Estimates, from a fitted model

compound | ML-estimated compression modulus [GPa]
BaAs3 = 35.5
LaP5O14 (lanthanum pentaphosphate) = 54
SbF5 (P63/mmc) = 13.2
Cu2Zn0.1Cd0.9GeSe4 = 64
HgMnF3 = 76
O5S6 = 8.5
Eu7O25STi6 = 180
Nb2As = 185
WFe7 = 178
MoAu2 = 195
Mn3Al2Zn2Ge5O18 = 132
NaSrPWF12 = 30.2
Ca10ZrVAu8 = 52
CsTb(GeAs)4 = 35.9
Nb2SnH = 148
Sr2FeReO6 (SFRO) = 174